# Surrogate-model predictions for real and hypothetical materials (not first-principles results)

| Formula | Space group | System | Theory | Remark | Result |
|---|---|---|---|---|---|
| BaAuPb2 | Cmcm, No. 63 | - | ML-r2SCAN | - | shear elastic modulus 16.2 GPa |
| TaIr–β-Ga2O3(010) interface | - | - | ML-r2SCAN | - | specific interfacial energy 1.28 J m-2 |
| SrZrO3/PbZrxTi1−xO3 (x = 0.5) heterojunction on a (001) La0.5Bi0.5Al0.25Sc0.75O3 substrate | - | - | an ML model of a dielectric-dependent hybrid + spin-orbit coupling | this method failed a lab check | electron barrier from SrZrO3 into PbZr0.5Ti0.5O3 -1.33 eV |
| Cr2Ge3 | Pbcn, No. 60 | - | ML-r2SCAN | - | optical dielectric constant 26.7 |
| TbTiTaN4 | Pbca, No. 61 | - | ML-r2SCAN | without LO-TO splitting | top zone-centre optical mode 843 1/cm |
| In0.5625Al0.4375As0.1875P0.8125/AlAs heterojunction on a (001) In0.1875Ga0.8125As substrate | - | - | ML-HSE06 + spin-orbit coupling | this method failed a lab check | electron barrier from In0.5625Al0.4375As0.1875P0.8125 into AlAs -0.16 eV |
| Zr30In4BCBi18 | P31m, No. 157 | - | ML-r2SCAN | - | incompressibility 101 GPa |
| LuPdAlIn | P3m1, No. 156 | - | ML-r2SCAN | - | ΔH_f -0.75 eV atom⁻¹ |
| Zr0.32Hf0.27Si0.23Ta0.18O2.09 glass | - | - | ML-r²SCAN+rVV10 | a learned potential made the glass | formation energy per atom (E_form) -3.36 eV atom⁻¹ |
| Ba3Sr5ZnO4 | Pm | (001) surface | ML-r²SCAN+rVV10 | - | surface energy per unit area 0.38 J m-2 |
| YbNiB2 | Amm2, No. 38 | - | ML-r2SCAN | - | shear elastic modulus 104 GPa |
| C8H17N3O5 | P21, No. 4 | C antisite on the N site (CN) | ML-DD-RSH-CAM | further charges may be stable | (0/-) acceptor level above the valence band 5.42 eV |